Estimates, from a fitted model

For each compound: ML-estimated band gap energy [electronvolts]; ML-estimated linear thermal expansion coefficient [ppm/°C]
Mg0.42Mn0.58Ag2GeS4 is 2.2, 6.8
Cs3Sb0.74Bi1.26Cl9 is 2.8, 33.7
Ga1 Mn2 Na2 O9 is 1.6, 19.7
CaSnF6 is 7.4, 20.8
BaCu2Sn0.47Ge0.53Se4 [P31] is 1.7, 12.5
Sn4O3Cl0.4F8.6 is 4.1, 16.4
BiCe0.3La2.7O6 is 3.0, 10.9
SbTeRh0.6Co0.4 is 0.29, 10.2
NiN2Te is 1.0, 11.3
As1 Cd3 Cl1 Se4 is 2.2, 15.6
N9.5O28.5Cl22 is 3.5, 40.6
AlS0.2P0.8O4 is 8.0, 13.1
Ba2 F1 N1 is 1.9, 16.6
Zn0.96Cu0.04O is 3.2, 5.1
Ba0.9Ge0.1Se is 2.7, 14.9
Ag1 Cu3 Se4 Ti1 is 1.3, 11.2